Learned estimates of DFT results for materials that may not exist (not simulated directly):

Compound	Method	Remark	Conduction band offset ΔE_c (positive if lower in Ba₀.₅Sr₀.₅TiO₃) [eV]
Ba₀.₅Sr₀.₅TiO₃/KNbO₃ heterostructure, pseudomorphic on LaAl₀.₂₅Sc₀.₇₅O₃(001)	an ML model of a dielectric-dependent hybrid + spin-orbit coupling	this method failed a lab check	-0.51